Estimates, from a fitted model

Columns: ML-estimated band gap [electron-volts]; ML-estimated formation enthalpy [eV atom⁻¹]; ML-estimated volume per atom [Å³/atom]; ML-estimated thermal conductivity λ [W/(m K)]; ML-estimated bulk modulus [GPa]
CsAg$_{2.82}$Cu$_{0.18}$Te$_{2}$ [No. 12] | 0.8 -0.46 30 0.215 27
ZnIn2Se2.49Te1.51 | 1.7 -0.63 29 1.75 35
SrNdFe$_{2}$O$_{5}$ | 1.3 -2.58 12.7 3.24 130
RbEr$_{2}$Ag$_{2.96}$Bi$_{0.04}$Te$_{5}$ | 1.2 -0.95 30 0.57 36
Co0.9Ni0.1TiO3 | 2.2 -2.50 10.3 3.51 180
Au$_{2}$CS$_{2}$ | 2.0 0.14 19.5 2.11 32
La$_{2}$SiFe$_{2}$O$_{8}$ | 2.5 -2.91 12.8 2.91 140
MnBi$_{0.15}$Cr$_{1.85}$O$_{4}$ | 2.6 -2.27 11.0 6.2 190
Tl$_{4}$P$_{2}$S$_{11}$ | 2.3 -0.33 26 0.76 19
SmB(NbO4)2 | 4.2 -3.13 11.8 2.32 160
F3O6WY3 | 4.0 -3.59 12.4 2.17 140
Na$_{0.05}$K$_{0.95}$AsSe$_{2}$ | 1.9 -0.67 30 0.86 16
K6TaNb3S25 | 2.0 -0.91 25 1.03 19
Eu2ZnGe1.6Si0.4S6O | 2.4 -1.52 22 1.33 50
caesium silver iron chloride [No. 225] | 1.9 -1.56 27 0.67 28
Zn$_{0.76}$Cd$_{0.24}$Te | 2.0 -0.56 29 3.41 47
K$_{2}$Te$_{8}$Pd | 0.8 -0.42 34 0.84 21
Cd$_{3}$AsS$_{4}$Br | 2.5 -0.61 24 0.78 35
Li$_{2.1}$K$_{4.9}$Al$_{3}$O$_{8}$ | 5.4 -2.55 14.2 1.71 61
Rb$_{0.92}$K$_{0.08}$ReO$_{4}$ | 4.5 -1.91 18.6 1.63 20
Hg$_{7.5}$As$_{4}$Cl$_{5.76}$F$_{0.24}$ | 1.8 -0.48 25 0.54 31
KInSeW$_{2}$O$_{11}$ | 3.9 -1.83 16.2 2.12 35
AgRh$_{0.98}$Pd$_{0.02}$SnS$_{4}$ | 1.1 -0.50 19.9 1.49 80
cerium iron scandium oxide (CeFe0.1Sc0.9O3) | 3.0 -3.80 13.0 3.53 170